Formula  Symmetry  Functional  Hole mass [m0]
BaTb2MnO5  Pnma, orthorhombic  ML-r2SCAN+U  17
Cs2ScV2CrI12  Pm  ML-r2SCAN+rVV10  4
Ca2Mg2In2GaFeI12  P21/m, monoclinic  ML-r2SCAN+rVV10  1.5
SrV2CuNiF14  P21, monoclinic  ML-r2SCAN+U+rVV10  24